# Output of a DFT surrogate for real and hypothetical materials (not simulated directly)

PtZn$_4$Al$_6$Hf$_9$ [R$\bar{3}$m, rhombohedral] was studied in ML-DFT (r2SCAN), where its absorptive part of the interband relative permittivity at 5 eV equals 9.5. Within ML-DFT (r2SCAN), Au$_9$Mg$_2$Sr [R$\bar{3}$m, rhombohedral] is found to have an absorptive part of the interband relative permittivity at 5 eV of 4.28. GaReHfC [P$\bar{3}$m1, trigonal] was studied in ML-DFT (r2SCAN), where its absorptive part of the interband relative permittivity at 5 eV equals 11.5. SnZn$_2$Sm$_5$ [I4/mcm, tetragonal] was studied in ML-DFT (r2SCAN), where its absorptive part of the interband relative permittivity at 5 eV equals 6.98. Within ML-DFT (r2SCAN), PrIr2Se2 [P4/nmm] is found to have an absorptive part of the interband relative permittivity at 5 eV of 8.36. Within ML-DFT (r2SCAN), Al$_3$Rh$_2$Hf$_3$ [P$\bar{6}$2m, hexagonal] is found to have an absorptive part of the interband relative permittivity at 5 eV of 9.6. Within ML-DFT (r2SCAN), Pd$_9$Ca$_2$Sb [P4/mmm, tetragonal] is found to have an absorptive part of the interband relative permittivity at 5 eV of 6.40. Within ML-DFT (r2SCAN), Mg$_5$Si$_4$Pt [P4/mmm, tetragonal] is found to have an absorptive part of the interband relative permittivity at 5 eV of 6.41.